Neural-network predictions

ML-HSE06 + spin-orbit coupling run on GaAsSb (93.75% Sb)/In0.375Ga0.625As0.125Sb0.875, pseudomorphic on Al0.9375Ga0.0625Sb(001) (remark: this method failed a lab check) finished: ΔE_c (In0.375Ga0.625As0.125Sb0.875 relative to GaAs0.0625Sb0.9375) = -0.13 eV
ML-r2SCAN+rVV10 run on amorphous Si70H13C17 (ρ = 2.215 g/cm³) (remark: a learned potential made the glass) finished: Young's modulus = 113 GPa
ML-r2SCAN meta-GGA run on Hf [P63/mmc], dilute Mo solute finished: impurity solution energy relative to its pure element = 1.16 eV
an ML model of a dielectric-dependent hybrid + spin-orbit coupling run on β-(Al0.75In0.25)2O3/β-AlIn0.5Ga0.5O3, pseudomorphic on β-AlGaO3(001) (remark: this method failed a lab check) finished: ΔE_c (β-AlIn0.5Ga0.5O3 relative to β-Al1.5In0.5O3) = -0.74 eV